These calculated values have been blurred a little, so none is exact.

Checked the approximate r2SCAN+rVV10 with HSE06 band edges ΔE_v (La2O2Se relative to MgTe2O5) for La2O2Se(0001) [P-3m1] on a MgTe2O5(010) [Pbcn] substrate and got about 1.26 eV.
The approximate r2SCAN+rVV10 with HSE06 band edges ΔE_v (LiZnN relative to GeS) for LiZnN(110) [F-43m] on a GeS(100) [Pnma] substrate is about 0.16 eV.
For Gd2O3(110) [Ia-3] on an AlSb(110) [F-43m] substrate (remark: 4f levels left out), the ΔE_v (Gd2O3 relative to AlSb) at the approximate r2SCAN+rVV10 with HSE06 band edges level of theory is -2.58 eV.
For KLaTe2(10-14) [R-3m] on a LaP(100) [Fm-3m] substrate, we find the approximate r2SCAN+rVV10 with HSE06 band edges ΔE_v (KLaTe2 relative to LaP) to be -0.8 eV.
When BaF2(111) [Fm-3m] on a PrN(100) [Fm-3m] substrate (remark: 4f levels left out) is treated with approximate r2SCAN+rVV10 with HSE06 band edges, the ΔE_v (BaF2 relative to PrN) is -6.3 eV.
In the approximate r2SCAN+rVV10 with HSE06 band edges description of F-43m CuBr(110) on Pmc21 AlGaN2(100) [wurtzite (11-20)], the ΔE_v (CuBr relative to AlGaN2) is 1.3 eV.
In approximate r2SCAN+rVV10 with HSE06 band edges, the ΔE_v (Ca3SnO relative to Rb2S) associated with Ca3SnO(110) [Pm-3m] on a Rb2S(111) [Fm-3m] substrate is 2.92 eV.
The approximate r2SCAN+rVV10 with HSE06 band edges number for the ΔE_v (Zn2SiO4 relative to GeO2) of Zn2SiO4(11-20) [R-3] on a GeO2(100) [P42/mnm] substrate is about 0.8 eV.
Method: approximate r2SCAN+rVV10 with HSE06 band edges; property: ΔE_v (MgO relative to BaO2H2); structure: Fm-3m MgO(100) on P21/c BaO2H2(001); value: 1.10 eV.
Estimated ΔE_v (SiC relative to LaP) for SiC(100) [F-43m] on a LaP(100) [Fm-3m] substrate (approximate r2SCAN+rVV10 with HSE06 band edges): -1.4 eV.
The ΔE_v (SiO2 relative to BN) that approximate r2SCAN+rVV10 with HSE06 band edges assigns to P3221 SiO2(01-11) on P63/mmc BN(0001) is about -2.6 eV.
The approximate r2SCAN+rVV10 with HSE06 band edges number for the ΔE_v (Ge relative to ScAl3N4) of Fd-3m Ge(110) on Cm ScAl3N4(010) [wurtzite (11-20)] is 2.63 eV.
When NaO(10-10) [P-62m] on a C(110) [Fd-3m] substrate is treated with approximate r2SCAN+rVV10 with HSE06 band edges, the ΔE_v (NaO relative to C) is -1.4 eV.
In approximate r2SCAN+rVV10 with HSE06 band edges, the ΔE_v (RbCaF3 relative to BP) associated with Pm-3m RbCaF3(110) on F-43m BP(110) is -6.2 eV.
The approximate r2SCAN+rVV10 with HSE06 band edges result for the ΔE_v (FeSe2 relative to AlAs) of FeSe2(101) [Pnnm] on an AlAs(110) [F-43m] substrate is about 0.0 eV.
